ML estimates for possibly hypothetical materials (not simulated directly)

NaNbO3/Ba0.5Pb0.5TiO3 on AgNbO3(001) | an ML model of a dielectric-dependent hybrid + SOC (remark: this method failed a lab check) | conduction band offset ΔEc (positive if lower in the first layer) 0.15 eV
β-Ga2O3/β-AlGaO3, coherently strained to (010)-oriented β-Ga2O3 | an ML model of a dielectric-dependent hybrid + SOC (remark: this method failed a lab check) | conduction band offset ΔEc (positive if lower in the first layer) 1.07 eV